Estimates, from a fitted model

Columns: ML-estimated C_12 [gigapascals]; ML-estimated coefficient of thermal conductivity [W/mK]
Gd2Sr3P2O11, 69 1.9
BaKF3, 23 2.4
BaF$_{11}$Fe$_{3}$, 38 2.3
MgLiF3, 52 6.8
RuC$_{2}$, 210 67
Cs$_{0.8}$K$_{0.2}$CdF$_{3}$, 39 1.9
Cs$_{3}$Mg$_{3}$TeF$_{13}$, 25 0.9
Ba0.96Sr0.04TiO3, 110 3.9